Estimates from a network trained on simulations (not simulated directly).

Calculations on P63/mmc Mo2GaC(0001) on F-43m AlAs(100), fit 2 with ML-r2SCAN+rVV10 (remark: this method failed a lab check) yield a work of separation of 3.3 J/m².

With ML-r2SCAN+rVV10, we obtain for a TlSe(110)/CuGaS2(110) stack (remark: this method failed a lab check) a work of separation of 0.4 J/m².

With ML-r2SCAN+rVV10, we obtain for a NiSi(001)/ScGaZnO4(11-20) (R3m) stack (remark: this method failed a lab check) a work of separation of 2.0 J/m².

With ML-r2SCAN+rVV10, we obtain for a SrCN2(01-12)/HgCdO2(11-1) stack (remark: this method failed a lab check) a work of separation of 0.7 J/m².

With ML-r2SCAN+rVV10, we obtain for a ZnSnO3(11-20)/SrNb2O6(010) stack (remark: this method failed a lab check) a work of separation of 1.9 J/m².

Calculations on a TiAl3(112)/ferroelectric orthorhombic HfO2(100) stack with ML-r2SCAN+rVV10 (remark: this method failed a lab check) yield a work of separation of 1.9 J/m².

Calculations on a PtP2(110)/MgO(100) stack with ML-r2SCAN+rVV10 (remark: this method failed a lab check) yield a work of separation of 0.5 J/m².

Calculations on P-62m Pd2Si(10-10) on Pbcm CaNb2O4(010) with ML-r2SCAN+rVV10 (remark: this method failed a lab check) yield a work of separation of 1.4 J/m².

With ML-r2SCAN+rVV10, we obtain for a Nb2Se3(10-1)/CsAgO(110) stack (remark: this method failed a lab check) a work of separation of 0.3 J/m².

Calculations on P6/mmm YGa2(0001) on P63/mmc Ho(0001) with ML-r2SCAN+rVV10 (remark: this method failed a lab check) yield a work of separation of 3.2 J/m².

With ML-r2SCAN+rVV10, we obtain for a TaAs(103)/hexagonal MoTe2(0001) stack (remark: this method failed a lab check) a work of separation of 0.4 J/m².

With ML-r2SCAN+rVV10, we obtain for Pm-3m ScRh3(100) on R-3m PdCoO2(0001), fit 2 (remark: this method failed a lab check) a work of separation of 5.2 J/m².

With ML-r2SCAN+rVV10, we obtain for a Hf3Ge2(100)/Cu(111) stack, coincidence cell 2 (remark: this method failed a lab check) a work of separation of 3.1 J/m².

Calculations on a TaB(010)/Zr3GeO8(103) stack, coincidence cell 2 with ML-r2SCAN+rVV10 (remark: this method failed a lab check) yield a work of separation of 3.2 J/m².

With ML-r2SCAN+rVV10, we obtain for a MoP(10-10)/Hf2Te(001) stack (remark: this method failed a lab check) a work of separation of 1.7 J/m².

With ML-r2SCAN+rVV10, we obtain for a TaN(10-11) (P-62m)/Ga4GeO8(20-1) stack (remark: this method failed a lab check) a work of separation of 1.6 J/m².